Values estimated by a neural network for possibly hypothetical materials (not first-principles results):

Gd3NiAlS7 [P63] by ML-DFT-HSE06 -> estimated electronic band gap 2.88 eV
Cs4V3CdSn4Cl24 [C2, No. 5] by ML-DFT-HSE06 -> estimated electronic band gap 0.47 eV